Pm-3m CoGa(110) on Pnma Ba3GeO(010) | ML-r2SCAN+rVV10 (remark: this method failed a lab check) | work of separation 1.19 J/m²
film of LaSF(001) [P4/nmm] on Bi2S3(100) [Pnma] | ML-r2SCAN+rVV10 (remark: this method failed a lab check) | work of separation 0.39 J/m²
film of ZrGe2(010) [Cmcm] on Cr5B3(001) [I4/mcm] | ML-r2SCAN+rVV10 (remark: this method failed a lab check) | work of separation 4.99 J/m²
film of Sc2C(01-11) [P-3m1] on SnF3(100) [Fm-3m] | ML-r2SCAN+rVV10 (remark: this method failed a lab check) | work of separation 3.57 J/m²
film of GaAs(111)B [F-43m] on Sb2Te3(0001) [R-3m] | ML-r2SCAN+rVV10 (remark: this method failed a lab check) | work of separation 0.41 J/m²
film of Cr3Si(110) [Pm-3n] on Ru7B3(10-10) [P63mc] | ML-r2SCAN+rVV10 (remark: this method failed a lab check) | work of separation 5.98 J/m²
film of Li2O(111) [Fm-3m] on TiO(20-1) [C2/m] | ML-r2SCAN+rVV10 (remark: this method failed a lab check) | work of separation 1.21 J/m²
film of Mg4Nb2O9(0001) [P-3c1] on MgNb2O6(100) [Pbcn] | ML-r2SCAN+rVV10 (remark: this method failed a lab check) | work of separation 3.00 J/m²
P212121 Ag2SiO3(010) on R3m BaTiO3(11-20) | ML-r2SCAN+rVV10 (remark: this method failed a lab check) | work of separation 1.52 J/m²
film of AgAlS2(101) [I-42d] on In2O3(110) [Ia-3] | ML-r2SCAN+rVV10 (remark: this method failed a lab check) | work of separation 1.54 J/m²
film of YN(100) [Fm-3m] on Rb2O(100) [Fm-3m] | ML-r2SCAN+rVV10 (remark: this method failed a lab check) | work of separation 0.30 J/m²
Cmcm Gd3NbO7(010) on Pnma TlF3(010) | ML-r2SCAN+rVV10 (remark: this method failed a lab check) | work of separation 1.74 J/m²
I4/mcm Hf2Si(001) on P63/mcm Hf5Si3(10-11) | ML-r2SCAN+rVV10 (remark: this method failed a lab check) | work of separation 4.08 J/m²
film of Cu2ZnSnSe4(100) [I-4] on TaN(100) [Fm-3m] | ML-r2SCAN+rVV10 (remark: this method failed a lab check) | work of separation 1.31 J/m²
film of HfSi2(010) [Cmcm] on Ba2PdF6(100) [Cmce] | ML-r2SCAN+rVV10 (remark: this method failed a lab check) | work of separation 2.00 J/m²
film of Ti3AlC(100) [Pm-3m] on Cu2ZnSnS4(100) [I-4] | ML-r2SCAN+rVV10 (remark: this method failed a lab check) | work of separation 2.50 J/m²